ML-DFT-r2SCAN gives Ni with Ca in solid solution (500 K) a free energy of segregation to grain boundaries of -1.63 eV. ML-DFT-r2SCAN gives MgBe₂WN₄ (space group I4̄2m) a static dielectric constant of 10.5.